Estimated by a model fitted to DFT

ML-predicted DFT-HSE06 predicts that Zn on C's site next to a vacancy of C in C in Fd-3m (remark: shallow levels aren't counted) has a trap level Et − Ev (-2/-3) of 4.41 eV.